* film of HfO₂(110) (Fm3̄m) on GaP(110) (F4̄3m): ML-r²SCAN+rVV10 with HSE06 band edges CBO (HfO₂ − GaP) 0.25 eV
* film of TmN(100) (Fm3̄m) on Cu₂HgSiSe₄(110) (Pmn2₁): ML-r²SCAN+rVV10 with HSE06 band edges (remark: 4f levels left out) CBO (TmN − Cu₂HgSiSe₄) 0.22 eV
* P4/nmm WO3(001) on P4mm BaTiO3(100): ML-r²SCAN+rVV10 with HSE06 band edges CBO (WO₃ − BaTiO₃) -2.95 eV
* film of KErTe₂(101̄4) (R3̄m) on NaBr(110) (Fm3̄m): ML-r²SCAN+rVV10 with HSE06 band edges (remark: 4f levels left out) CBO (KErTe₂ − NaBr) -0.83 eV
* film of SnS₂(0001) (P3̄m1) on ThOS(001) (P4/nmm): ML-r²SCAN+rVV10 with HSE06 band edges CBO (SnS₂ − ThOS) -0.18 eV
* R-3m SrCN2(01-12) on Pnma CaTiO3(001): ML-r²SCAN+rVV10 with HSE06 band edges CBO (SrCN₂ − CaTiO₃) 1.56 eV
* film of LaNbO₄(221̄) (C2/c) on WSe₂(0001) (P6₃/mmc): ML-r²SCAN+rVV10 with HSE06 band edges CBO (LaNbO₄ − WSe₂) 1.37 eV
* P63mc GaN(11-20) on P4/nmm PbBrF(001): ML-r²SCAN+rVV10 with HSE06 band edges CBO (GaN − PbBrF) 0.91 eV
* film of MnF₂(110) (P4₂/mnm) on SiB₃(110) (Imma): ML-r²SCAN+rVV10 with HSE06 band edges CBO (MnF₂ − SiB₃) 0.98 eV
* Pa-3 ZnSe2(100) on F-43m BN(110): ML-r²SCAN+rVV10 with HSE06 band edges CBO (ZnSe₂ − BN) -1.94 eV
* film of RuSe₂(100) (Pa3̄) on InGaAs₂(100) (P4̄m2) [zincblende (110)], lattice match 4: ML-r²SCAN+rVV10 with HSE06 band edges CBO (RuSe₂ − InGaAs₂) -0.11 eV
* film of La₂O₂S(011̄1) (P3̄m1) on Cu₃NbSe₄(100) (P4̄3m): ML-r²SCAN+rVV10 with HSE06 band edges CBO (La₂O₂S − Cu₃NbSe₄) 1.28 eV
* film of CuGaSe₂(110) (I4̄2d) on Si(110) (Fd3̄m), lattice match 2: ML-r²SCAN+rVV10 with HSE06 band edges CBO (CuGaSe₂ − Si) -0.12 eV
* film of GaF₃(101̄4) (R3̄c) on GeO₂(110) (P4₂/mnm): ML-r²SCAN+rVV10 with HSE06 band edges CBO (GaF₃ − GeO₂) 1.23 eV
* film of Ba₂ZnSb₂(110) (Ibam) on MgI₂(0001) (P3̄m1): ML-r²SCAN+rVV10 with HSE06 band edges CBO (Ba₂ZnSb₂ − MgI₂) 0.47 eV
* film of Ba₄As₂O(001) (I4/mmm) on Bi₂MgO₆(100) (P4₂/mnm): ML-r²SCAN+rVV10 with HSE06 band edges CBO (Ba₄As₂O − Bi₂MgO₆) 1.87 eV
* film of KSnAs(101̄0) (P6₃mc) on AuBr(001) (P4₂/ncm): ML-r²SCAN+rVV10 with HSE06 band edges CBO (KSnAs − AuBr) 0.29 eV
* film of ZrO₂(110) (Pca2₁) on BaSnO₃(100) (Pm3̄m): ML-r²SCAN+rVV10 with HSE06 band edges CBO (ZrO₂ − BaSnO₃) 2.80 eV
* film of Ca₂PI(101̄1) (R3̄m) on MgBr₂(0001) (P3̄m1): ML-r²SCAN+rVV10 with HSE06 band edges CBO (Ca₂PI − MgBr₂) 0.44 eV
* film of CaO(100) (Fm3̄m) on Ba₂ZnBi₂(011) (Ibam): ML-r²SCAN+rVV10 with HSE06 band edges CBO (CaO − Ba₂ZnBi₂) 2.09 eV
* film of LiF(100) (Fm3̄m) on C(110) (Fd3̄m): ML-r²SCAN+rVV10 with HSE06 band edges CBO (LiF − C) 3.98 eV
* film of GeTe(100) (Fm3̄m) on TaON(111) (P2₁/c): ML-r²SCAN+rVV10 with HSE06 band edges CBO (GeTe − TaON) 0.03 eV
* film of SrSb₂O₆(112̄0) (P3̄1m) on Zn₂PN₃(100) (Cmc2₁): ML-r²SCAN+rVV10 with HSE06 band edges CBO (SrSb₂O₆ − Zn₂PN₃) -1.59 eV
* F-43m ErNiSb(110) on Fd-3m N(100): ML-r²SCAN+rVV10 with HSE06 band edges (remark: 4f levels left out) CBO (ErNiSb − N) -3.28 eV
* film of Cs₂TeBr₆(100) (Fm3̄m) on BaMg₂Sb₂(0001) (P3̄m1): ML-r²SCAN+rVV10 with HSE06 band edges CBO (Cs₂TeBr₆ − BaMg₂Sb₂) -0.94 eV
* film of InP(110) (F4̄3m) on PrOBr(001) (P4/nmm): ML-r²SCAN+rVV10 with HSE06 band edges (remark: 4f levels left out) CBO (InP − PrOBr) -1.80 eV
* film of Bi₂O₃(010) (P2₁/c) on ScAl₃N₄(010) (Cm) [wurtzite (11-20)]: ML-r²SCAN+rVV10 with HSE06 band edges CBO (Bi₂O₃ − ScAl₃N₄) -1.91 eV
* film of CdF₂(110) (Fm3̄m) on Mg₂Sn(111) (Fm3̄m): ML-r²SCAN+rVV10 with HSE06 band edges CBO (CdF₂ − Mg₂Sn) -0.24 eV
* film of SrZrO₃(110) (Pm3̄m) on HfGeTe₄(010) (Cmc2₁), lattice match 2: ML-r²SCAN+rVV10 with HSE06 band edges CBO (SrZrO₃ − HfGeTe₄) 1.74 eV
* film of AgTcO₄(001) (I4₁/a) on BiVO₄(010) (C2/c): ML-r²SCAN+rVV10 with HSE06 band edges CBO (AgTcO₄ − BiVO₄) -0.85 eV
* film of PbTiO₃(110) (Pm3̄m) on CeO₂(110) (Fm3̄m), lattice match 2: ML-r²SCAN+rVV10 with HSE06 band edges CBO (PbTiO₃ − CeO₂) 0.14 eV
* film of InGaN₂(100) (Pmc2₁) [wurtzite (11-20)] on Bi₂Te₂Se(0001) (R3̄m): ML-r²SCAN+rVV10 with HSE06 band edges CBO (InGaN₂ − Bi₂Te₂Se) 1.32 eV